Estimated by a model fitted to DFT

4H-SiC (P63mc), interstitial Be next to interstitial N; ML-estimated DFT-HSE06; binding energy (positive if they attract) (Be_i(+2) + N_i(0) → Be_i–N_i(+2)): 1.5 eV
monoclinic HfO2 (#14), P–Ta complex (P_Hf–Ta_Hf); ML-DFT-HSE06; binding energy (positive if they attract) (P_Hf(-1) + Ta_Hf(0) → P_Hf–Ta_Hf(-1)): 0.25 eV